# Approximate values from a learned model for possibly hypothetical materials (not first-principles results)

Formula, Theory, Remark, Density [g/cm^3]
a-(Bi2O3)0.73(B2O3)0.27, ML-r²SCAN+rVV10, a learned potential made the glass, 7.6